Machine-learning estimates, not calculations

Within ML-HSE06, F$_{O}$–Ga$_{i}$ in β-Ga$_{2}$O$_{3}$ is found to have an E$_{b}$ for Fermi energy at the conduction band edge (positive = bound) of 0.32 eV.

Interstitial Cd (Cd$_{i}$) diffusion in AlAs (space group F$\bar{4}$3m) (zinc-blende, q=+2) was studied in estimated r2SCAN, where its migration barrier equals 0.63 eV.

Mg$_{Zr}$–W$_{Si}$ in zircon (ZrSiO$_{4}$) was studied in ML-estimated HSE06, where its E$_{b}$ for neutral defects (positive = bound) equals 7.35 eV.

As on Ga's site next to Be on Ga's site in zinc-blende GaAs (space group F-43m) was studied in surrogate HSE06, where its E$_{b}$ for Fermi energy at the conduction band edge (positive = bound) equals 0.07 eV.

N on O's site next to interstitial Ni in monoclinic HfO2 (space group P21/c) was studied in ML-predicted HSE06, where its E$_{b}$ for N$_{O}^{0}$ + Ni$_{i}^{+2}$ → (N$_{O}$-Ni$_{i}$)$^{+2}$ (positive = bound) equals 1.2 eV.

Within surrogate HSE06, interstitial Pd (Pd$_{i}$) diffusion in BN (space group F$\bar{4}$3m) (zinc-blende, q=0) is found to have a migration barrier of 1.04 eV.

Interstitial S (S$_{i}$) diffusion in ZnSe (space group F$\bar{4}$3m) (zinc-blende, q=-2) was studied in ML-HSE06, where its migration barrier equals 1.22 eV.

Within ML-estimated HSE06, Ca$_{Zr}$–W$_{Zr}$ in monoclinic ZrO$_{2}$ (space group P2$_{1}$/c) is found to have an E$_{b}$ for Fermi energy at the conduction band edge (positive = bound) of -0.25 eV.